Machine-learning estimates, not calculations

TiGa3(001) deposited on Sn2S3(001) was studied in ML-estimated r2SCAN+rVV10 (remark: this method failed a lab check: work of separation), where its ideal work of separation equals 1.6 J m-2.

Within ML-estimated r2SCAN+rVV10, Ir(111) on Sb2O3(100) (valentinite structure) (remark: this method failed a lab check: a work of adhesion's change between two substrates) is found to have an ideal work of separation of 0.8 J m-2.

Nb4O5(100) deposited on Sb2Se3(100) was studied in ML-estimated r2SCAN+rVV10 (remark: this method failed a lab check: work of separation), where its ideal work of separation equals 2 J m-2.

Within ML-estimated r2SCAN+rVV10, MgGeN2(010) deposited on LaP(100) is found to have an ideal work of separation of 0.9 J m-2.

CrSb(0001) deposited on La4Ti3O12(01-12) was studied in ML-estimated r2SCAN+rVV10 (remark: this method failed a lab check: work of separation), where its ideal work of separation equals 1.8 J m-2.

zinc-blende BN(110) deposited on YAlO3(100) was studied in ML-estimated r2SCAN+rVV10, where its ideal work of separation equals 2.1 J m-2.

Li(111) deposited on zinc-blende BN(111)A was studied in ML-estimated r2SCAN+rVV10 (remark: this method failed a lab check: work of separation), where its ideal work of separation equals 2.1 J m-2.

Within ML-estimated r2SCAN+rVV10, a Mg(0001) coating on cubic perovskite-type SrMoO3(110) (remark: this method has passed no lab check, and failed one on pairs that react) is found to have an ideal work of separation of 1.5 J m-2.

Within ML-estimated r2SCAN+rVV10, Im-3m Ir3Ge7(100) on Fd-3m LaMg2(100) is found to have an ideal work of separation of 2.8 J m-2.

a La(111) coating on TaN-terminated TaN(10−11) (tungsten carbide type) was studied in ML-estimated r2SCAN+rVV10 (remark: this method has passed no lab check, and failed one on pairs that react), where its ideal work of separation equals 3.2 J m-2.

an Ir(001) coating on tungsten carbide-type MoC(10−11) was studied in ML-estimated r2SCAN+rVV10 (remark: this method has passed no lab check, and failed one on pairs that react), where its ideal work of separation equals 5.5 J m-2.

Sb(01-15) deposited on Na(110) was studied in ML-estimated r2SCAN+rVV10, where its ideal work of separation equals 1 J m-2.

a Ce(001) coating on TiSi2(001) (C54 type) was studied in ML-estimated r2SCAN+rVV10 (remark: this method has passed no lab check, and failed one on pairs that react), where its ideal work of separation equals 2.6 J m-2.

Within ML-estimated r2SCAN+rVV10, Ti2GaN(0001) deposited on ZnSe(111)A (remark: this method failed a lab check: work of separation) is found to have an ideal work of separation of 2.3 J m-2.

Within ML-estimated r2SCAN+rVV10, TaN(11-20) (P-6m2) deposited on Mg(10-10) is found to have an ideal work of separation of 3 J m-2.

Ca(111) deposited on Pt2Si(101) was studied in ML-estimated r2SCAN+rVV10, where its ideal work of separation equals 3.2 J m-2.

Ta2Ni(110) deposited on CuAl(10-1) was studied in ML-estimated r2SCAN+rVV10, where its ideal work of separation equals 4.8 J m-2.

KNdTe2(10-11) deposited on InSe(0001) (P63/mmc) was studied in ML-estimated r2SCAN+rVV10, where its ideal work of separation equals 0.2 J m-2.

Within ML-estimated r2SCAN+rVV10, P63mc MoN(10-10) on I4/mmm SnF4(001) (remark: this method failed a lab check: work of separation) is found to have an ideal work of separation of 1.9 J m-2.

Fe3O4(110) deposited on CuInSe2(110) was studied in ML-estimated r2SCAN+rVV10 (remark: this method failed a lab check: work of separation), where its ideal work of separation equals 1.1 J m-2.

Within ML-estimated r2SCAN+rVV10, an Y(0001) coating on Ti-terminated Mn5Si3-type Ti5Si3(10−11) (remark: this method has passed no lab check, and failed one on pairs that react) is found to have an ideal work of separation of 2.8 J m-2.

Within ML-estimated r2SCAN+rVV10, Pm-3m ScPt(111) on Fm-3m Rh2P(111) is found to have an ideal work of separation of 2.9 J m-2.

Within ML-estimated r2SCAN+rVV10, Ni2Ge(001) deposited on ZrTe(10-10) is found to have an ideal work of separation of 1.6 J m-2.

KPrO2(10-14) deposited on cubic ZnS(110) was studied in ML-estimated r2SCAN+rVV10, where its ideal work of separation equals 0.6 J m-2.

Within ML-estimated r2SCAN+rVV10, a TiAl(101) coating on cubic perovskite-type KMgF3(110) (remark: this method failed a lab check: a work of adhesion's change between two substrates) is found to have an ideal work of separation of 0.7 J m-2.

LaRu2(111) deposited on Na2Se(110) was studied in ML-estimated r2SCAN+rVV10 (remark: this method failed a lab check: work of separation), where its ideal work of separation equals 1 J m-2.

Within ML-estimated r2SCAN+rVV10, Cmcm YSi(001) on F-43m ZnS(100) (remark: this method failed a lab check: work of separation) is found to have an ideal work of separation of 1.5 J m-2.

Within ML-estimated r2SCAN+rVV10, Ir3Si(001) deposited on Ar(100) (remark: this method failed a lab check: work of separation) is found to have an ideal work of separation of 0.2 J m-2.

VB2(10-11) deposited on NbSi2(0001) was studied in ML-estimated r2SCAN+rVV10, where its ideal work of separation equals 3.5 J m-2.

As2Se3(010) deposited on PtAs2(110) was studied in ML-estimated r2SCAN+rVV10, where its ideal work of separation equals 0.6 J m-2.

I-42d MgSiAs2(001) on I-42m Cu2CdSiTe4(001) was studied in ML-estimated r2SCAN+rVV10, where its ideal work of separation equals 0.8 J m-2.

R-3m As(0001) on Fm-3m Na2O(111) was studied in ML-estimated r2SCAN+rVV10 (remark: this method failed a lab check: work of separation), where its ideal work of separation equals 0.4 J m-2.